{"formula": "Na2UGeSe2O12", "sg": "C2/m, monoclinic", "xc": "ML-DFT (r2SCAN)", "εs": 10.8}
{"formula": "Na3Eu2Al4Pt6S17", "sg": "Cc", "xc": "ML-r2SCANh", "εs": 11.2}